Machine-learning estimates, not calculations

| formula | method | remark | result |
|---|---|---|---|
| R-3 CrGeTe3(0001) on Fm-3m CaF2(111) | ML-r2SCAN+rVV10 | - | work of separation (WoS) 0.31 J/m^2 |
| Y2SiO5(001)/Re(0001) interface | ML-r2SCAN+rVV10 | this method failed a lab check: a work of adhesion's change between two substrates | interfacial cleavage energy 1.06 J/m^2 |